Output of a DFT surrogate for materials that may not exist (not first-principles results):

ReO$_{2}$F$_{3}$ (100) (space group P2$_{1}$/c); ML-r²SCAN+rVV10; surface energy: 0.15 J/m2
Tl2C2O4 (space group Pbam), (011) surface; ML-r²SCAN+rVV10; surface energy: 0.29 J/m2
SnLi$_{3}$Sb$_{3}$Te$_{7}$ (01$\bar{1}$2) (space group R3); ML-r2SCAN; surface energy: 0.21 J/m2
AlZnBaNaSe$_{4}$ (110) (space group P4/nbm); ML-r²SCAN+rVV10; surface energy: 0.48 J/m2
Ga$_{3}$MnV$_{4}$ (211) (space group P$\bar{4}$m2); ML-r2SCAN; surface energy: 1.94 J/m2
RhIr3P4 (space group P2/m), (011) surface; ML-r2SCAN; surface energy: 1.12 J/m2
Sn$_{6}$PdY$_{2}$ (11$\bar{1}$) (space group C2/m); ML-r2SCAN; surface energy: 0.81 J/m2
Ru$_{5}$FeTi$_{6}$ (110) (space group Immm); ML-r2SCAN; surface energy: 2.95 J/m2
Hg$_{2}$CsI$_{5}$ (100) (space group P2$_{1}$/m); ML-r²SCAN+rVV10; surface energy: 0.17 J/m2
SnScAgTe$_{3}$ (010) (space group Cmcm); ML-r²SCAN+rVV10; surface energy: 0.34 J/m2
BHf$_{2}$Te$_{6}$ (001) (space group C2/m); ML-r2SCAN; surface energy: 0.04 J/m2
In$_{2}$Ag$_{2}$SrBa (0001) (space group P$\bar{3}$m1); ML-LDA; surface energy: 0.70 J/m2